- W3Al on amorphous HfO2 with 7 O/nm² between them: ML-r2SCAN meta-GGA (remark: a learned potential made the glass; this method failed a lab check) effective work function 4.06 eV
- SiO2 with a Ti3Tc overlayer: ML-r2SCAN meta-GGA (remark: a learned potential made the glass; this method failed a lab check) effective work function 3.74 eV
- HfO2 with a TiSi overlayer: ML-r2SCAN meta-GGA (remark: a learned potential made the glass; this method failed a lab check) effective work function 3.72 eV
- HfO2 with an AlSi overlayer: ML-r2SCAN meta-GGA (remark: a learned potential made the glass; this method failed a lab check) effective work function 3.45 eV
- Al2O3 with an AgNi overlayer: ML-r2SCAN meta-GGA (remark: a learned potential made the glass; this method failed a lab check) effective work function 4.12 eV
- AuNb on amorphous HfO2: ML-r2SCAN meta-GGA (remark: a learned potential made the glass; this method failed a lab check) effective work function 4.17 eV
- Al2O3 with an Au3Pt overlayer: ML-r2SCAN meta-GGA (remark: a learned potential made the glass; this method failed a lab check) effective work function 5.19 eV
- HfO2 with a NiAg overlayer, with 4.5 interfacial O atoms per nm²: ML-r2SCAN meta-GGA (remark: a learned potential made the glass; this method failed a lab check) effective work function 5.17 eV
- crystalline Ta3FeN4 on amorphous Al2O3: ML-r2SCAN meta-GGA (remark: a learned potential made the glass; this method failed a lab check) effective work function 4.96 eV
- Al2O3 with a ScTa overlayer: ML-r2SCAN meta-GGA (remark: a learned potential made the glass; this method failed a lab check) effective work function 3.46 eV
- Ir3In on amorphous SiO2: ML-r2SCAN meta-GGA (remark: a learned potential made the glass; this method failed a lab check) effective work function 4.30 eV
- Al2O3 with a Mg3Si overlayer: ML-r2SCAN meta-GGA (remark: a learned potential made the glass; this method failed a lab check) effective work function 3.31 eV
- Zn3Ba on amorphous SiO2: ML-r2SCAN meta-GGA (remark: a learned potential made the glass; this method failed a lab check) effective work function 2.96 eV
- ZrO2 with a CaY overlayer: ML-r2SCAN meta-GGA (remark: a learned potential made the glass; this method failed a lab check) effective work function 3.55 eV
- HfO2 with a crystalline Ta3CuC4 overlayer, with 2 interfacial O atoms per nm²: ML-r2SCAN meta-GGA (remark: a learned potential made the glass; this method failed a lab check) effective work function 5.03 eV
- Ag3Rh on amorphous ZrO2: ML-r2SCAN meta-GGA (remark: a learned potential made the glass; this method failed a lab check) effective work function 4.22 eV